Machine-learning estimates, not calculations

ML-r2SCAN+rVV10 gives Ca(111) deposited on TiB(101) (FeB type) (remark: this method has passed no lab check, and failed one on pairs that react) a separation work of 2.22 J/m2.
ML-r2SCAN+rVV10 gives KAgO(110) on top of HgCdO₂(111̄) an ideal work of separation (W_sep) of 0.61 J/m2.